Surrogate-model predictions

1. orthorhombic perovskite-structured LaGaO<sub>3</sub>(010)/La(111) interface: surrogate r2SCAN+rVV10 (remark: this method failed a lab check: a work of adhesion's change between two substrates) interfacial work of separation 3.44 J/m²
2. film of fcc Co(111) on cubic Nb<sub>3</sub>Sn(111): surrogate r2SCAN+rVV10 interfacial work of separation 3.65 J/m²
3. film of B<sub>27</sub>-TiB(101) on rhombohedral TlSbTe<sub>2</sub>(0001): surrogate r2SCAN+rVV10 (remark: this method failed a lab check: work of separation) interfacial work of separation 2.26 J/m²
4. film of B20 PdGa(100) on ε-ZnO<sub>2</sub>H<sub>2</sub>(101): surrogate r2SCAN+rVV10 (remark: this method failed a lab check: work of separation) interfacial work of separation 0.69 J/m²
5. film of hexagonal La(0001) on WC-type MoP(10-11): surrogate r2SCAN+rVV10 interfacial work of separation 3.12 J/m²
6. I-4 Cu2ZnSnS4(100) on Cmc21 Ca3Ti2O7(100): surrogate r2SCAN+rVV10 interfacial work of separation 0.32 J/m²
7. film of cubic MgSe(100) on cubic ZnSe(110): surrogate r2SCAN+rVV10 interfacial work of separation 0.58 J/m²
8. film of rhombohedral Y<sub>2</sub>C(0001) on tetragonal CdZnTe<sub>2</sub>(001) [zincblende (100)]: surrogate r2SCAN+rVV10 (remark: this method failed a lab check: work of separation) interfacial work of separation 1.91 J/m²